Fe on Tb's site in Tb2S3 (Pnma) was studied in ML-HSE06 (remark: further charges may be stable; 4f levels left out), where its (+1/0) level relative to the valence band maximum equals 0.01 eV.
The point defect H(i) in Cu2Al2TeS3 (C2, no. 5) was studied in ML-r2SCAN with HSE06 band edges (remark: further charges may be stable), where its (+1/0) level relative to the valence band maximum equals 0.92 eV.
The point defect V(Sc) in NaAgZn4Sc2O8 (P-3m1, no. 164) was studied in ML-HSE06 (remark: further charges may be stable), where its (+1/0) level relative to the valence band maximum equals 0.35 eV.
The point defect V(O) in C4H7N3O4S (P2_1/c, no. 14) was studied in ML-HSE06 (remark: further charges may be stable), where its (+1/0) level relative to the valence band maximum equals 0.69 eV.
Within ML-DD-RSH-CAM, the point defect Er(Hg) in AuCuHgGeS4 (I-4, no. 82) (remark: further charges may be stable; 4f levels left out) is found to have a (+1/0) level relative to the valence band maximum of 1.05 eV.
Within ML-r2SCAN+rVV10 with HSE06 band edges, the point defect Al(Mg) in HgMg2S3 (Cc, no. 9) (remark: further charges may be stable) is found to have a (+1/0) level relative to the valence band maximum of 2.75 eV.
A Ge-on-Gd substitution in GdSc3O6 (No. 206) was studied in ML-DD-RSH-CAM (remark: further charges may be stable), where its (+1/0) level relative to the valence band maximum equals 5.25 eV.
The point defect Rh(Se) in Ca3Zn6Cd2HgSe12 (I-42m, no. 121) was studied in ML-DD-RSH-CAM (remark: further charges may be stable), where its (+1/0) level relative to the valence band maximum equals 1.33 eV.
Within ML-DD-RSH-CAM, the point defect W(Sb) in Sr3Si2Sb4 (C2/c, no. 15) (remark: further charges may be stable) is found to have a (+1/0) level relative to the valence band maximum of 0.41 eV.
Within ML-HSE06, the point defect Y(i) in Ba3YF9 (Pnma, no. 62) (remark: further charges may be stable) is found to have a (+1/0) level relative to the valence band maximum of 7.93 eV.
The point defect Ti(Sc) in YSc3O6 (P2_1/m, no. 11) was studied in ML-DD-RSH-CAM (remark: further charges may be stable), where its (+1/0) level relative to the valence band maximum equals 4.23 eV.
Within ML-r2SCAN with HSE06 band edges, Ga on S's site in CuCd2GaS4 (Pmn21) (remark: further charges may be stable) is found to have a (+1/0) level relative to the valence band maximum of 1.27 eV.
Within ML-r2SCAN+rVV10 with HSE06 band edges, Al on Mg's site in BaMgBiF (P4/nmm) (remark: further charges may be stable) is found to have a (+1/0) level relative to the valence band maximum of 1.44 eV.
The point defect Sn(In) in InAl3N4 (P3m1, no. 156) was studied in ML-r2SCAN with HSE06 band edges (remark: further charges may be stable), where its (+1/0) level relative to the valence band maximum equals 2.96 eV.
Within ML-HSE06, the point defect La(Zn) in ZnBeSi2N4 (I-4, no. 82) (remark: further charges may be stable) is found to have a (+1/0) level relative to the valence band maximum of 4.51 eV.
The point defect V(O) in Ba2CuTeO6 (Fm-3m, no. 225) was studied in ML-r2SCAN with HSE06 band edges (remark: further charges may be stable), where its (+1/0) level relative to the valence band maximum equals 1.50 eV.